YSn3 on diamond(111)
functional: ML-r²SCAN
interface energy: 2.9 J/m²

ScCu₂Ga/AlGaN₂(10-10)
functional: ML-r²SCAN
interface energy: 0.0 J/m²

TaPt₃/GaN(0001)
functional: ML-r²SCAN
interface energy: 1.8 J/m²

HfSi₂/AlP(110)
functional: ML-r²SCAN
interface energy: 0.9 J/m²

YGe on 6H-SiC(0001)
functional: ML-r²SCAN
interface energy: 1.9 J/m²

ZrIr₂/Ge(100)
functional: ML-r²SCAN
interface energy: 0.7 J/m²

CaAl₂/ZnSe(001)
functional: ML-r²SCAN
interface energy: -1.0 J/m²

V₂B₃/CdSe(000-1)
functional: ML-r²SCAN
interface energy: 1.8 J/m²

Li on InAlAs2(001)
functional: ML-r²SCAN
interface energy: -2.5 J/m²

ZrNi₂Si₂/3C-SiC(100)
functional: ML-r²SCAN
interface energy: 2.2 J/m²

Cr3Ga on Ga2AsSb(110)
functional: ML-r²SCAN
interface energy: 1.6 J/m²

Co/Si(100), with segregated La
functional: ML-r²SCAN
interface energy: 0.6 J/m²

Mo₃Os/diamond(100)
functional: ML-r²SCAN
interface energy: 4.1 J/m²

AuGa₂/c-BN(001)
functional: ML-r²SCAN
interface energy: 4.3 J/m²

ScGa₂/BAs(001)
functional: ML-r²SCAN
interface energy: 0.5 J/m²

LaSi₂/AlGaAs₂(110)
functional: ML-r²SCAN
interface energy: 0.0 J/m²

PtTe/ZnO(000-1)
functional: ML-r²SCAN
interface energy: 1.1 J/m²

Ta₂B/AlGaN₂(000-1)
functional: ML-r²SCAN
interface energy: 1.4 J/m²

Ni2Ge on diamond(001)
functional: ML-r²SCAN
interface energy: 3.9 J/m²

TiZn₃/Si(110), with segregated N
functional: ML-r²SCAN
interface energy: 0.2 J/m²

Nb₃Rh/Si(110), with segregated Ir
functional: ML-r²SCAN
interface energy: -0.3 J/m²

Hf2Au on ZnTe(001)
functional: ML-r²SCAN
interface energy: 0.6 J/m²

NbRh₃/Si(110)
functional: ML-r²SCAN
interface energy: -0.9 J/m²

VZn₃/GaN(000-1)
functional: ML-r²SCAN
interface energy: 1.3 J/m²

V₃Pt/AlGaN₂(0001)
functional: ML-r²SCAN
interface energy: 1.0 J/m²

NbCr2 on SiGe(001)
functional: ML-r²SCAN
interface energy: 0.5 J/m²

PtGa₂/CdZnTe₂(110)
functional: ML-r²SCAN
interface energy: 0.8 J/m²

ErZn₁₂/Ga₂AsSb(001)
functional: ML-r²SCAN
interface energy: 0.6 J/m²

RhO₂/InAs(100)
functional: ML-r²SCAN
interface energy: -1.8 J/m²

TaTe₂/α-Ga₂O₃(0001)
functional: ML-r²SCAN
interface energy: 0.7 J/m²

Cu₂As/InP(110)
functional: ML-r²SCAN
interface energy: 0.4 J/m²

V₃Ge/Si(100), with segregated Er
functional: ML-r²SCAN
interface energy: 0.5 J/m²